Estimates from a network trained on simulations for known or invented materials

ML-r2SCAN+rVV10 predicts that amorphous P19.8Ge15.6O32.3N32.3 (remark: a learned potential made the glass) has a per-atom formation energy of -1.26 eV/atom.

ML-r2SCAN predicts that the tetragonal BaCuAs2(102) surface in P4/nmm has an E_ads(H) from r2SCAN of -0.16 eV.

ML-HSE06 gives KRhO2 in Fd-3m an estimated E_gap of 3.24 eV.

ML-r2SCAN predicts that monoclinic La2MnN3 in C2/c has a plasma frequency ω_p of 1.38 eV.

ML-r2SCAN predicts that a neutral Ni vacancy in HfNi2Cu in P4/mmm (Ni-rich) has a formation enthalpy of 1.41 eV.

ML-r2SCAN+rVV10 with HSE06 band edges predicts that CoAl(110) on SrMoO4(112) (scheelite structure) has an n-type Schottky barrier of 0.90 eV.

ML-r2SCAN predicts that H and C on each other's sites in C14H18N6 in P-1 (charge: 0) has a site-exchange energy for two neighboring atoms of 0.72 eV.

ML-r2SCAN+rVV10 gives monoclinic SrCaZr3S8 in C2/m a m_h of 0.94 m_0.

ML-r2SCAN gives a neutral Os vacancy in Er8Os5Zn3 in Pm-3m (Os-rich) a formation enthalpy of 0.31 eV.

ML-r2SCAN+rVV10 gives trigonal Fr6Po2O in P-3m1 a ΔH_f of -1.13 eV/atom.

ML-r2SCAN with HSE06 band edges predicts that substitutional Sb on the Ge site in triclinic Ge7Si25 in P1 (remark: further charges may be stable) has a (1+/0) charge transition level above the VBM of 1.04 eV.

ML-r2SCAN gives TiBe11Si in I4/mcm a bulk modulus B_0 of 129 GPa.